Within ML-r²SCAN with HSE06 band edges, the GaN(10$\bar{1}$0)–ErAs interface (remark: this method failed a lab check; 4f levels left out) is found to have an n-type SBH of 1.00 eV.
the GaN(10$\bar{1}$0)–Rh$_2$Sn interface was studied in ML-r²SCAN with HSE06 band edges (remark: this method failed a lab check), where its n-type SBH equals 1.51 eV.
Within ML-r²SCAN with HSE06 band edges, the CdS(10$\bar{1}$0)–YIr interface (remark: this method failed a lab check) is found to have an n-type SBH of -0.08 eV.
the AlGaN$_2$(10$\bar{1}$0)–TiAl$_2$ interface was studied in ML-r²SCAN with HSE06 band edges (remark: this method failed a lab check), where its n-type SBH equals 1.42 eV.
the 3C-SiC(100)–YZn$_3$ interface was studied in ML-r²SCAN with HSE06 band edges (remark: this method failed a lab check), where its n-type SBH equals 0.41 eV.
the Si(110)–RhTe$_2$ interface, with Y segregated at the interface was studied in ML-r²SCAN with HSE06 band edges (remark: this method failed a lab check), where its n-type SBH equals 0.47 eV.
Within ML-r²SCAN with HSE06 band edges, the Si(111)–ScAs interface, with Sb segregated at the interface (remark: this method failed a lab check) is found to have an n-type SBH of 0.20 eV.
the Ga$_2$AsP(110)–PdSn$_4$ interface was studied in ML-r²SCAN with HSE06 band edges (remark: this method failed a lab check), where its n-type SBH equals 1.21 eV.